silver perrhenate (AgReO4) [P-1] by ML-r2SCAN+U+rVV10 -> modulus of rigidity 12.5 GPa